Every entry in this file is a machine-learned estimate of what the listed functional would return, not a calculated or measured result. Some random noise has been added.

In the case of an interstitial zirconium atom adjacent to a substitutional ruthenium dopant (Zrᵢ–Ru_Si) in Si-I, the binding energy of the complex for neutral defects (positive if bound) from ML-estimated HSE06 is 1.96 eV.
The binding energy E_b (neutral defects, positive = bound) obtained with ML-estimated HSE06 for Ag incorporated on the Si sublattice adjacent to an interstitial Li atom in zinc-blende Si0.5Ge0.5 (ordered alloy structure) is about 1.6 eV.
Method: ML-estimated HSE06; property: total vacancy-dopant binding energy; structure: the AsSn2V complex in diamond-cubic Ge (Fd-3m) (remark: all defects neutral); value: 2.72 eV.
The ML-estimated HSE06 functional places the Eb (positive = bound) for neutral defects for Ba on Ge's site next to Mo on Ge's site in diamond-cubic Ge (Fd-3m) at 1.98 eV.
